Output of a DFT surrogate for known or invented materials:

Calculations on Ru (0001)/fluorite-type CaF2 (110) with ML-r2SCAN+rVV10 (remark: this method failed a lab check) yield a work of adhesion (at most twice the metal's surface energy) of 0.6 J/m².
Calculations on Pb (001)/ilmenite-type MgTiO3 (0001) with ML-r2SCAN+rVV10 (remark: this method failed a lab check) yield a work of adhesion (at most twice the metal's surface energy) of 0.5 J/m².
Calculations on NiAl (110)/anti-CdI2-type Nb2C (0001) with ML-r2SCAN+rVV10 (remark: this method failed a lab check) yield a work of adhesion (at most twice the metal's surface energy) of 4.1 J/m².
With ML-r2SCAN+rVV10, we obtain for Pb(111) on OsB2(210) (ruthenium diboride structure) (remark: this method failed a lab check) a work of adhesion (at most twice the metal's surface energy) of 0.9 J/m².
With ML-r2SCAN+rVV10, we obtain for Ni(001) on Ta-ended Ta2B(001) (CuAl2 structure) (remark: this method failed a lab check) a work of adhesion (at most twice the metal's surface energy) of 6 J/m².
With ML-r2SCAN+rVV10, we obtain for Ni (111)/C40-type NbSi2 (0001) (remark: this method failed a lab check) a work of adhesion (at most twice the metal's surface energy) of 4.8 J/m².
Calculations on TiN(001) on Sr-ended SrVO3(001) (cubic perovskite structure) with ML-r2SCAN+rVV10 (remark: this method failed a lab check) yield a work of adhesion (at most twice the metal's surface energy) of 0.9 J/m².
Calculations on K(110) on NiGe(111) (MnP structure) with ML-r2SCAN+rVV10 (remark: this method failed a lab check) yield a work of adhesion (at most twice the metal's surface energy) of 0.26 J/m².
With ML-r2SCAN+rVV10, we obtain for NiAl (110)/rock salt-type NaF (001) (remark: this method failed a lab check) a work of adhesion (at most twice the metal's surface energy) of 0.37 J/m².
Calculations on CuPd (110)/orthorhombic perovskite-type LaInO3 (100) with ML-r2SCAN+rVV10 (remark: this method failed a lab check) yield a work of adhesion (at most twice the metal's surface energy) of 1.5 J/m².
Calculations on Cu (111)/C40-type NbSi2 (0001) with ML-r2SCAN+rVV10 (remark: this method failed a lab check) yield a work of adhesion (at most twice the metal's surface energy) of 3.5 J/m².
Calculations on Ir(111) on IrO2(100) (rutile structure) with ML-r2SCAN+rVV10 (remark: this method failed a lab check) yield a work of adhesion (at most twice the metal's surface energy) of 2.8 J/m².